All values below are estimates from a machine-learned model of what the named method would give, not calculations or measurements. Some random noise has been added.

The predicted complex binding energy (sum of the two neutral formation energies minus that of the neutral pair) for Bi on the O sublattice and C occupying one O site in adjacent positions in the hexagonal La2O3 lattice, using ML-predicted HSE06, is 1.6 eV.
Our ML-predicted HSE06 estimate of the pair binding energy for the nearest-neighbour configuration of an interstitial Pt atom and a single B atom replacing Zn in zinc-blende ZnS (remark: all defects neutral) is about 2.5 eV.
For the nearest-neighbour configuration of a single Cl interstitial and N substituting for O in LaAlO3 (R-3c) (remark: all defects neutral), ML-predicted HSE06 gives the defect-pair binding energy as 1.3 eV.
Evaluating the pair binding energy (energy of the isolated neutral defects minus that of the neutral pair) for bulk hexagonal BN containing one Re atom in place of a host B atom and the C_N substitutional defect as nearest neighbours with ML-predicted HSE06 gives 1.74 eV.
The ML-predicted HSE06 number for the binding energy (neutral pair relative to its separate neutral parts, positive if bound) of a complex of Zn at an interstitial site and a single Ni atom replacing Cu at nearest-neighbour separation in Cu2O is 1.0 eV.
Going by ML-predicted HSE06, the pairing energy (isolated neutral defects minus neutral pair, positive if bound) for Zr on the Ga sublattice paired with the Si_Ga substitutional defect at nearest-neighbour distance in zinc-blende GaAs should be about 0.52 eV.
Checked the ML-predicted HSE06 pair stabilization energy (energy saved by combining two neutral defects into a neutral complex) for CeO2 with the O monovacancy sitting right next to a single In atom replacing Ce and got 1.0 eV.
We consider the 1NN complex of Mo substituting for Ti with one Sb atom in place of a host O atom in TiO2 (P42/mnm), for which the ML-predicted HSE06 binding energy (energy released when two neutral defects form a neutral pair) is -0.6 eV.
This section concerns one vanadium atom in place of a host In atom with Au at a site normally held by In as its nearest neighbour in In2O3 (Ia-3), whose neutral-state binding energy in ML-predicted HSE06 is 2.1 eV.
The ML-predicted HSE06 number for the binding energy of a single Si atom replacing S with the Ag_i defect as its nearest neighbour in ZnS (remark: all defects neutral) is 3.19 eV.
Applied to Ge at a site normally held by Ti and the In-on-Ti substitution on neighbouring sites in anatase TiO2, ML-predicted HSE06 gives the pair binding strength (energy by which the neutral pair lies below its separate neutral constituents) as 0.8 eV.
The ML-predicted HSE06 pairing energy (isolated neutral defects minus neutral pair, positive if bound) for the N-on-Se substitution next to N at a site normally held by Se in ZnSe (F-43m) is 0.4 eV.
Note that the ML-predicted HSE06 defect-pair binding energy for one Co atom in an interstitial position with the Li-on-Ga substitution as its nearest neighbour in GaAs (remark: all defects neutral) is about 1.9 eV.
If you need the defect-pair binding energy (all species neutral, positive for attraction) for the nearest-neighbour configuration of substitutional Si on the O site and one Cu atom in an interstitial position in bixbyite Y2O3, ML-predicted HSE06 gives 3.8 eV.
Using ML-predicted HSE06, we find that the association energy (energy released on pairing, with all species neutral) for bulk hexagonal BN containing S substituting for N and one Au atom in an interstitial position as nearest neighbours is about 3.93 eV.
For the Li interstitial in the first coordination shell of the Pt_Si substitutional defect in ZrSiO4 (I41/amd), we find the ML-predicted HSE06 defect binding energy (pair and separate parts all uncharged, positive means bound) to be about 5.20 eV.
ML-predicted HSE06 predicts the binding energy (neutral pair relative to its separate neutral parts, positive if bound) for ZrSiO4 (I41/amd) with the Ge-on-Zr substitution sitting right next to the V_Si defect to be about 1.5 eV.
